Properties predicted by machine learning for real and hypothetical materials

ML-r2SCAN+rVV10 predicts that the (103) surface of SZrGa2 (P4/mmm) has a work function φ of 4.03 eV.